All values below are estimates from a machine-learned model of what the named method would give, not calculations or measurements. Some random noise has been added.

Note on the Sn-on-Si substitution at an interface site in the amorphous Al2O3/Si(001) stack (remark: an idealized interface; a learned potential made the glass): segregation energy (negative when the best interface site is more stable than a site inside the semiconductor) with ML-predicted r2SCAN is about 0.5 eV.
According to ML-predicted r2SCAN, the dopant segregation energy for the Nb/Ge(111) interface with Be occupying one Ge site (remark: an idealized interface) equals about -0.76 eV.
In the ML-predicted r2SCAN description of TiPt3 on Si(001) with Zn at a site normally held by Si at the interface (remark: an idealized interface), the dopant segregation energy (best interface site relative to the semiconductor interior, negative if the interface is preferred) is about -1.4 eV.
ML-predicted r2SCAN predicts the interfacial segregation energy for one Zn atom in place of a host Si atom at the interface of Si(001) with an overlayer of YRh (remark: an idealized interface) to be about -1.87 eV.
For one Ge atom in place of a host Si atom at an interface site in the Sb/Si(111) stack (remark: an idealized interface), the energy of segregation (dopant at the optimal interface site minus dopant in the semiconductor) at the ML-predicted r2SCAN level of theory is -0.4 eV.
Result for substitutional Te at the junction of ZrGa and Si(110) (remark: an idealized interface), ML-predicted r2SCAN level, segregation energy (final minus initial energy as the dopant leaves the semiconductor interior for the best interface site): -2.1 eV.
Entry for an extra Pd atom between lattice sites placed at the HfRh3 (relaxed from COD 1537856)-on-Si(110) interface (remark: an idealized interface): ML-predicted r2SCAN segregation energy (dopant energy at the best interface site minus that inside the semiconductor) = -1.77 eV.
With the ML-predicted r2SCAN functional, the segregation energy (minimum dopant energy over interface sites minus its energy within the semiconductor) for one vanadium atom in an interstitial position at the interface that SiGe(110) forms with Pd2Si (Fe2P type) (remark: an idealized interface) works out to -1.43 eV.
ML-predicted r2SCAN puts the segregation energy (final minus initial energy as the dopant leaves the semiconductor interior for the best interface site) for one Sc atom in an interstitial position at the interface of TiAl on Si(001) (remark: an idealized interface) at -3.1 eV.
If ML-predicted r2SCAN is used for substitutional In at the Ge(001) face beneath a layer of Rh (remark: an idealized interface), the resulting segregation energy (dopant energy at the best interface site minus that inside the semiconductor) is -1.2 eV.
